- lithium magnesium orthosilicate (Li₂MgSiO₄) in #2: ML-HSE06 electronic dielectric constant 2.50
- C₈H₁₂CdN₈O₄ in #14: ML-HSE06 estimated Eg 5.21 eV
- Zn₅Au₅La₂ in #47: ML-r2SCAN Drude plasma energy ħΩ_p 4.93 eV
- Pt₄Ge₃Mn₂Te₃(010) slab in #2: ML-r2SCAN+rVV10 work function 4.80 eV
- Ni₂AgSbS₄ in #82: ML-r2SCAN+rVV10 enthalpy of formation -0.25 eV per atom
- zinc telluride (ZnTe) in #186, Cu_Zn center, under the most favorable growth conditions for the defect: ML-r2SCAN+rVV10 with HSE06 band edges (remark: further charges may be stable) formation energy ΔEf with the Fermi level at the center of the bandgap -0.31 eV
- NH₄LuF₄ in #139: ML-r2SCAN+rVV10 (remark: without LO-TO splitting) highest phonon wavenumber at q = 0 (without LO–TO splitting) 3636 1/cm
- Mo₃Ge in #223, Ge–Mo exchange defect, charge: 0: ML-r2SCAN formation energy of a pair of neighbouring anti-site defects 2.96 eV